These calculated values have been blurred a little, so none is exact

Within approximate HSE, a vacant Al site (Vac_Al) in theta-Al2O3 (space group C2/m) (remark: v_Al(+2) can rearrange into a lower defect; the host may rearrange around v_Al(+2); the host may rearrange around v_Al(+1)) is found to have a trap depth Ec − Et (+2/+1) of 6.93 eV.
Within approximate HSE, a Ga–Ga defect pair (Ga_Sn–Ga_Sn) in rutile O2Sn (space group P42/mnm) is found to have a trap depth Ec − Et (-1/-2) of 1.53 eV.